Approximate values from a learned model for possibly hypothetical materials

Task: estimate the ML-r²SCAN+rVV10 and r²SCAN result for Lu2BaSe4 (space group Fd-3m).
Answer: hole polaron binding energy 56 meV

Q: What does ML-r²SCAN+U give for Ba4Nd2Cu6O13 (space group Fmmm)?
A: The average volume per atom is 14.3 Å³/atom.

Q: What does ML-r2SCAN meta-GGA give for La2MgGa (space group Fm-3m)?
A: The C_abs/V of a small sphere in water (400–700 nm) is 15.0 μm²/μm³.

Q: What does ML-r2SCAN meta-GGA give for CsY2GeSb2Pd8 (space group P6_3mc)?
A: The dielectric loss factor ε″ at 633 nm wavelength is 17.0.

Task: estimate the ML-r2SCAN meta-GGA result for CaMn3InIrRh3 (space group P-4m2).
Answer: Ranganathan–Ostoja-Starzewski anisotropy index 0.71

Q: What does ML-r2SCAN meta-GGA give for Cs3Pa2O5F2 (space group I4/mmm)?
A: The E_coh per atom is 5.82 eV/atom.

Q: What does ML-r2SCAN meta-GGA give for CaLa3In12 (space group P4/mmm)?
A: The electrical resistivity times electron mean free path (ρ·λ) for transport along the best axis is 13.7 ×10⁻¹⁶ Ω m².

Q: What does ML-r²SCAN+rVV10 give for Ge2NiZn (space group R3m)?
A: The DOS at the Fermi level is 0.342 per eV per atom.